tin(100)/monolayer bismuth oxyiodide junction / ML-r2SCAN+rVV10 / unrelaxed work of adhesion: 0.3 J/m^2
titanium diselenide/monolayer gallium selenide junction / ML-r2SCAN+rVV10 / unrelaxed work of adhesion: 0.2 J/m^2
iridium(110)/monolayer MoSi₂N₄ junction / ML-r2SCAN+rVV10 / unrelaxed work of adhesion: 0.8 J/m^2
yttrium(101̄0)/monolayer WSSe (Se side down) junction / ML-r2SCAN+rVV10 / unrelaxed work of adhesion: 1.4 J/m^2
ruthenium dioxide (110)/monolayer α-In₂Se₃ (octahedral indium down) junction / ML-r2SCAN+rVV10 / unrelaxed work of adhesion: 0.5 J/m^2
iridium(110)/monolayer gallium selenide junction / ML-r2SCAN+rVV10 / unrelaxed work of adhesion: 1.3 J/m^2
tantalum carbide (100)/monolayer tin monosulfide junction / ML-r2SCAN+rVV10 / unrelaxed work of adhesion: 0.8 J/m^2
silver(100)/monolayer molybdenum ditelluride junction / ML-r2SCAN+rVV10 / unrelaxed work of adhesion: 0.8 J/m^2
nickel(110)/monolayer hafnium diselenide junction / ML-r2SCAN+rVV10 / unrelaxed work of adhesion: 1.4 J/m^2
cobalt disilicide (110)/monolayer h-BN junction / ML-r2SCAN+rVV10 / unrelaxed work of adhesion: 0.3 J/m^2
nickel ditelluride/monolayer tungsten disulfide junction / ML-r2SCAN+rVV10 / unrelaxed work of adhesion: 0.3 J/m^2
Ti₂CCl₂/monolayer phosphorene junction / ML-r2SCAN+rVV10 / unrelaxed work of adhesion: 0.3 J/m^2
Ti₂CCl₂/monolayer MoSSe (Se side down) junction / ML-r2SCAN+rVV10 / unrelaxed work of adhesion: 0.3 J/m^2
cobalt disilicide (110)/monolayer indium monoselenide junction / ML-r2SCAN+rVV10 / unrelaxed work of adhesion: 0.6 J/m^2
palladium ditelluride/monolayer palladium diselenide junction / ML-r2SCAN+rVV10 / unrelaxed work of adhesion: 0.3 J/m^2
monolayer α-In2Se3 (tetrahedral In down) on Bi(0001) / ML-r2SCAN+rVV10 / unrelaxed work of adhesion: 0.2 J/m^2
rhodium(111)/monolayer tungsten diselenide junction / ML-r2SCAN+rVV10 / unrelaxed work of adhesion: 1.3 J/m^2
lead(100)/monolayer gallium telluride junction / ML-r2SCAN+rVV10 / unrelaxed work of adhesion: 0.3 J/m^2
monolayer SnSe2 on TaN(110) / ML-r2SCAN+rVV10 / unrelaxed work of adhesion: 5.5 J/m^2
gold(100)/monolayer platinum ditelluride junction / ML-r2SCAN+rVV10 / unrelaxed work of adhesion: 1.1 J/m^2
tin(101)/monolayer palladium disulfide junction / ML-r2SCAN+rVV10 / unrelaxed work of adhesion: 0.4 J/m^2
monolayer ZrNCl on ZrTe2 / ML-r2SCAN+rVV10 / unrelaxed work of adhesion: 0.2 J/m^2
indium(001)/monolayer lead iodide junction / ML-r2SCAN+rVV10 / unrelaxed work of adhesion: 0.2 J/m^2
monolayer GeS on Cd(10-10) / ML-r2SCAN+rVV10 / unrelaxed work of adhesion: 0.5 J/m^2
zinc(0001)/monolayer tin monosulfide junction / ML-r2SCAN+rVV10 / unrelaxed work of adhesion: 0.5 J/m^2
palladium(110)/monolayer WSSe (S side down) junction / ML-r2SCAN+rVV10 / unrelaxed work of adhesion: 1.5 J/m^2
scandium(101̄0)/monolayer platinum diselenide junction / ML-r2SCAN+rVV10 / unrelaxed work of adhesion: 5.3 J/m^2
copper(110)/monolayer molybdenum disulfide junction / ML-r2SCAN+rVV10 / unrelaxed work of adhesion: 1.1 J/m^2
monolayer h-BN on Pt3Sn(111) / ML-r2SCAN+rVV10 / unrelaxed work of adhesion: 0.4 J/m^2
niobium disulfide/monolayer bismuth oxychloride junction / ML-r2SCAN+rVV10 / unrelaxed work of adhesion: 0.2 J/m^2
monolayer MoSi2N4 on graphite / ML-r2SCAN+rVV10 / unrelaxed work of adhesion: 0.3 J/m^2
rhenium(101̄0)/monolayer antimonene junction / ML-r2SCAN+rVV10 / unrelaxed work of adhesion: 3.2 J/m^2